crystal, symmetry, functional, result
Zn3P4, Fdd2, ML-r2SCAN and r2SCAN+rVV10, high-frequency dielectric constant 11.8
Ca3Cr3SbSi2O14, P321, ML-DFT-HSE06, high-frequency dielectric constant 3.45
ordered Ga0.5Al0.5P, P21, ML-r2SCAN and r2SCAN+rVV10, high-frequency dielectric constant 8.5
Li3C2N, P21, ML-DFT-r2SCAN, r2SCAN-calculated ε_inf 4.08
La8Y8SbPSe20Br2, P1, ML-DFT-r2SCAN, r2SCAN-calculated ε_inf 7.54
inverse spinel nickel gallate, P4122, ML-DFT-r2SCAN, r2SCAN-calculated ε_inf 4.21
Cu2CoMnO4, P2/m, ML-DFT-HSE06, high-frequency dielectric constant 6.71
WTe2O5, C2/c, ML-r2SCAN+U and HSE06, high-frequency dielectric constant 5.79
magnesium zirconate, R-3, ML-DFT-r2SCAN, r2SCAN-calculated ε_inf 3.86
BaAl3GeP5, P21, ML-DFT-r2SCAN, high-frequency dielectric constant 8.5
Mn(NbO4)F, P-1, ML-DFT-HSE06, high-frequency dielectric constant 5.28
Cu3ZnO4, C222, ML-DFT-HSE06, high-frequency dielectric constant 4.90
aluminum orthoborate, I-4m2, ML-DFT-r2SCAN, r2SCAN-calculated ε_inf 3.07
Sc8Nb7PO32, I41/a, ML-DFT-r2SCAN, r2SCAN-calculated ε_inf 5.17
Sr2CuVO6, Fm-3m, "ML-HSE06, on the structure from r2SCANh", optical dielectric constant ε∞ calculated with HSE06 9.6
Li2Ta2AuO7, P-1, ML-DFT-HSE06, high-frequency dielectric constant 4.59
Mg15PtHf8O32, P1, ML-DFT-HSE06, high-frequency dielectric constant 3.38
Ho4H3Se4Br, P-1, ML-DFT-HSE06, high-frequency dielectric constant 6.30
CeHo3S6, P21/m, ML-r2SCAN and r2SCAN+rVV10, high-frequency dielectric constant 6.26
SrCr(AsO4)2, C2/m, ML-DFT-HSE06, high-frequency dielectric constant 3.72
CuCdFeSnO5, C2, ML-r2SCAN+U and HSE06, high-frequency dielectric constant 4.69
SrCaOs2O6, R-3, ML-PBEsol+U, high-frequency dielectric constant 8.9
LiCaYWN4, Pc, ML-DFT-r2SCAN, high-frequency dielectric constant 5.26
Ag3BiSe3, R3c, ML-DFT-HSE06, high-frequency dielectric constant 9.7